Rh9NSi2 [I4/mmm, No. 139] by ML-r2SCAN -> reflectivity at the dip wavelength 62.1 %
Co3RhSe8 [C2/m, No. 12] by ML-r2SCAN+rVV10 -> reflectivity at the dip wavelength 46.3 %
HfInAu4 [C2/m] by ML-r2SCAN -> reflectivity at the dip wavelength 50.7 %
LaScMg4 [P2/m, No. 10] by ML-r2SCAN -> reflectivity at the dip wavelength 57.4 %
Cr3AlC2 [P6_3/mmc, No. 194] by ML-r2SCAN -> reflectivity at the dip wavelength 40.3 %
SrIn [I4/mmm] by ML-r2SCAN -> reflectivity at the dip wavelength 49.3 %
Ba6ZnP [C2/m] by ML-r2SCAN+rVV10 -> reflectivity at the dip wavelength 31.9 %
Y8Mn9VB6C6 [Pmmm] by ML-r2SCAN -> reflectivity at the dip wavelength 42.1 %
CaCuAl2 [P4/mmm, No. 123] by ML-r2SCAN -> reflectivity at the dip wavelength 56.3 %
SrInBi2 [P4/nmm, No. 129] by ML-r2SCAN+rVV10 -> reflectivity at the dip wavelength 49.0 %
VCo2Ni8 [C2/m, No. 12] by ML-r2SCAN -> reflectivity at the dip wavelength 66.1 %
Rh2NbIn [P4/mmm, No. 123] by ML-r2SCAN -> reflectivity at the dip wavelength 49.6 %
Mg2ZnCo2Pt6W4 [Pmmn, No. 59] by ML-r2SCAN -> reflectivity at the dip wavelength 54.2 %
BRhBi2 [P-3m1, No. 164] by ML-r2SCAN -> reflectivity at the dip wavelength 52.4 %
germanium monoselenide (GeSe) [P6_3/mmc, No. 194] by ML-r2SCAN -> reflectivity at the dip wavelength 47.8 %
Ti2CoSi2 [Pm, No. 6] by ML-r2SCAN -> reflectivity at the dip wavelength 45.9 %